Learned estimates of DFT results (not simulated directly).

ML-r2SCAN meta-GGA gives MgPbO3 [P-4n2] a K0 of 132 GPa.
ML-r2SCAN meta-GGA gives a-Bi0.43Si0.38Hf0.19O1.785 (remark: a learned potential made the glass) a static dielectric constant of 15.
ML-r2SCAN meta-GGA gives TbGd3Sb8ICl3O16 [R3m] (at a temperature of 300 K) a lattice contribution to thermal conductivity in the isotopically pure limit of 1.9 W m-1 K-1.
ML-r²SCAN+rVV10 gives AgMg(110) in contact with TiSi-ended Mn5Si3-structured Ti5Si3(10−11) (remark: this method failed a lab check) a W_sep of 2.2 J m-2.
ML-r²SCAN with HSE06 band edges predicts that a Ti3Ga contact on ZnS(110) (remark: this method failed a lab check) has an n-SBH of 1.0 eV.
ML-r²SCAN+rVV10 with HSE06 band edges predicts that La2SiO5(10-1) (P2_1/c) on an InP(111)B (F-43m) substrate has a hole barrier from the film into the substrate of -2.6 eV.
ML-HSE06 hybrid DFT predicts that SrGeV2O8 [Pbam] has a predicted band gap Eg of 4.5 eV.
ML-r²SCAN+rVV10 predicts that a-Ti0.44Zr0.27La0.22Y0.07O1.855 (remark: a learned potential made the glass) has a formation energy per atom (E_form) of -3.6 eV per atom.